Machine-learning estimates, not calculations

ML-estimated DFT-HSE06 predicts that N on O's site next to interstitial Cr in hexagonal La2O3 (space group P-3m1) (remark: shallow levels aren't counted) has a (+8/+7) level relative to the valence band maximum of 0.67 eV. ML-DFT-HSE06 gives As on O's site next to Li on Ti's site in tetragonal SrTiO3 (space group I4/mcm) a complex binding energy for As_O^+5 + Li_Ti^-1 → (As_O-Li_Ti)^+4 (positive means attraction) of 2.73 eV. ML-estimated DFT-HSE06 predicts that S on O's site next to Zr on In's site in bixbyite In2O3 (space group Ia-3) has a complex binding energy for n-type limit, E_F = E_c (positive means attraction) of -0.25 eV. ML-DFT-HSE06 gives a nearest-neighbor Ge_Ga–Zn_Ga pair in monoclinic Ga2O3 (remark: shallow levels aren't counted) a (+2/+1) level's depth below the conduction band minimum of 3.85 eV. ML-predicted DFT-HSE06 predicts that a nearest-neighbor C_N–Ge_Si pair in sinoite (Si2N2O) (remark: shallow levels aren't counted) has a (0/−1) level relative to the valence band maximum of 2.53 eV. ML-estimated DFT-HSE06 gives a nearest-neighbor Y_Hf–O_i pair in monoclinic HfO2 a complex binding energy for Y_Hf^-1 + O_i^+2 → (Y_Hf-O_i)^+1 (positive means attraction) of 0.94 eV. ML-DFT-HSE06 gives a defect pair of K on the La site and a vanadium interstitial defect in rhombohedral AlLaO3 a complex binding energy for K_La^-2 + vanadium_i^+2 → (K_La-vanadium_i)^0 (positive means attraction) of 1.1 eV. surrogate DFT-r2SCAN predicts that In interstitial migration in β-Si3N4 (space group P6_3/m) (+3 charge state) has a migration barrier of 0.18 eV. estimated DFT-HSE06 gives Ba on Al's site next to a vacancy of N in wurtzite AlN (space group P63mc) a complex binding energy for n-type limit, E_F = E_c (positive means attraction) of 1.49 eV. surrogate DFT-HSE06 gives a nearest-neighbor Ga_i–N_i pair in alpha-GaN a complex binding energy for Ga_i^+2 + N_i^0 → (Ga_i-N_i)^+2 (positive means attraction) of 2.69 eV. ML-predicted DFT-HSE06 gives vacancy-mediated As diffusion on the Si sublattice in 4H-SiC (space group P6_3mc) (neutral) a migration barrier of 5.11 eV. ML-estimated DFT-HSE06 gives P on Zr's site next to interstitial K in HfZrO4 (space group Pc) (an ordered alloy) a complex binding energy for P_Zr^+1 + K_i^+1 → (P_Zr-K_i)^+2 (positive means attraction) of 0.56 eV. ML-DFT-HSE06 gives a nearest-neighbor C_O–S_O pair in alpha-quartz GeO2 (space group P3_121) a complex binding energy for neutral defects (positive means attraction) of 0.99 eV. ML-DFT-HSE06 predicts that a nearest-neighbor Ag_Si–Sc_Zr pair in zircon (ZrSiO4) has a complex binding energy for neutral defects (positive means attraction) of 0.85 eV. ML-DFT-HSE06 gives interstitial Fe next to interstitial Mn in cubic Sc2O3 (space group Ia-3) (remark: shallow levels aren't counted) a (+5/+4) level relative to the valence band maximum of 1.41 eV. ML-estimated DFT-HSE06 gives a nearest-neighbor As_O–In_Zr pair in monoclinic ZrO2 (space group P2_1/c) (remark: shallow levels aren't counted) a (+4/+2) level relative to the valence band maximum of 2.05 eV. estimated DFT-HSE06 gives Bi migration by the interstitial mechanism in HfSiO4 (space group I41/amd) (zircon-type, charge +1) a migration barrier of 0.58 eV. surrogate DFT-HSE06 gives Nb on Sn's site next to interstitial C in rutile SnO2 (space group P42/mnm) a complex binding energy for Nb_Sn^+1 + C_i^0 + e⁻ → (Nb_Sn-C_i)^0 (positive means attraction) of 0.72 eV. estimated DFT-HSE06 predicts that a nearest-neighbor In_Al–P_O pair in alpha-Al2O3 (space group R-3c) (remark: shallow levels aren't counted) has a (0/−1) level relative to the valence band maximum of 3.6 eV. estimated DFT-r2SCAN predicts that vanadium interstitial migration in zinc blende ZnTe (space group F-43m) (+2 charge state) has a migration barrier of 1.23 eV. ML-estimated DFT-HSE06 gives Te on P's site next to interstitial Mn in zinc-blende InP (space group F-43m) (remark: shallow levels aren't counted) a (+3/+2) level relative to the valence band maximum of 0.06 eV. ML-predicted DFT-HSE06 predicts that a nearest-neighbor Co_Ge–O_Ge pair in diamond-cubic Ge (space group Fd-3m) has a complex binding energy for p-type limit, E_F = E_v (positive means attraction) of 1.07 eV. surrogate DFT-HSE06 predicts that a nearest-neighbor Hf_Sn–Cr_i pair in tetragonal SnO has a complex binding energy for neutral defects (positive means attraction) of 0.22 eV. ML-DFT-HSE06 predicts that a nearest-neighbor Cd_Be–N_i pair in wurtzite BeO has a complex binding energy for Cd_Be^-2 + N_i^-3 → (Cd_Be-N_i)^-5 (positive means attraction) of -0.73 eV. ML-predicted DFT-HSE06 gives Si on Zn's site next to a vacancy of Zn in zinc-blende ZnS (space group F-43m) a complex binding energy for E_F = E_v + E_g/2 (positive means attraction) of 1.92 eV. surrogate DFT-r2SCAN predicts that Pt interstitial migration in anatase TiO2 (space group I4_1/amd) (neutral) has a migration barrier of 1.3 eV. ML-DFT-HSE06 gives a nearest-neighbor C_N–Li_B pair in h-BN (space group P6_3/mmc) a complex binding energy for C_N^0 + Li_B^-1 → (C_N-Li_B)^-1 (positive means attraction) of 1.2 eV. ML-estimated DFT-HSE06 gives a nearest-neighbor Cl_Si–In_Si pair in diamond cubic Si a complex binding energy for p-type limit, E_F = E_v (positive means attraction) of 2.09 eV. surrogate DFT-HSE06 gives a nearest-neighbor Li_i–Li_i pair in sphalerite ZnSe a complex binding energy for Li_i^+1 + Li_i^+1 → (Li_i-Li_i)^+2 (positive means attraction) of -0.31 eV. ML-estimated DFT-HSE06 predicts that a nearest-neighbor Te_O–F_i pair in α-quartz SiO2 (remark: shallow levels aren't counted) has a (0/−1) level's depth below the conduction band minimum of 4.21 eV. ML-estimated DFT-HSE06 predicts that a nearest-neighbor Mg_Ca–Cu_i pair in fluorite CaF2 (remark: shallow levels aren't counted) has a (+3/+2) level relative to the valence band maximum of 0.76 eV. ML-estimated DFT-r2SCAN predicts that Br migration by the interstitial mechanism in GaSb (space group F-43m) (zinc-blende, charge +1) has a migration barrier of 1.03 eV.